compound, space group, system, functional, remark, result
Fe3Ru4Ga, Pm, -, ML-r²SCAN, -, predicted energy gap 0.00 eV
ZrPdZn2, F-43m, -, ML-r²SCAN, -, free-carrier plasma frequency 3.52 eV
Rb2Fr2PdBr8, C2/m, -, ML-r2SCAN+rVV10, -, m_h 3.6 mₑ
Cd2Si2AsP3, C2, "Dy on the Cd site, under the most favorable growth conditions for the defect", ML-r2SCAN with HSE06 band edges, further charges may be stable, formation energy (E_F = E_g/2) 1.77 eV